Surrogate-model predictions

Within ML-r2SCAN+rVV10, the Ta5B6(010) (Cmmm)/MnF2(100) (P42/mnm) interface (remark: this method failed a lab check: work of separation) is found to have an interface separation energy of 1.46 J/m². the SmRh(100) (Pm-3m)/Al(111) (Fm-3m) interface was studied in ML-r2SCAN+rVV10, where its interface separation energy equals 4.19 J/m². Within ML-r2SCAN+rVV10, the HfB12(110) (Fm-3m)/RbI(110) (Fm-3m) interface (remark: this method failed a lab check: work of separation) is found to have an interface separation energy of 0.94 J/m². Within ML-r2SCAN+rVV10, the Zr5Ge3(10-10) (P63/mcm)/RuAl(110) (Pm-3m) interface is found to have an interface separation energy of 4.02 J/m². Within ML-r2SCAN+rVV10, the TaGe2(10-11) (P6222)/AlGaN2(010) (Pmc21) [wurtzite (10-10)] interface (remark: this method failed a lab check: work of separation) is found to have an interface separation energy of 1.78 J/m². the Ti6O(10-10) (P-31c)/Ru7B3(10-10) (P63mc) interface was studied in ML-r2SCAN+rVV10, where its interface separation energy equals 5.74 J/m². Within ML-r2SCAN+rVV10, the PdCu3(110) (Pm-3m)/TiB2(0001) (P6/mmm) interface is found to have an interface separation energy of 4.81 J/m². the Pd3Sn(110) (Pm-3m)/OsSi(110) (P213) interface was studied in ML-r2SCAN+rVV10 (remark: this method failed a lab check: work of separation), where its interface separation energy equals 3.61 J/m².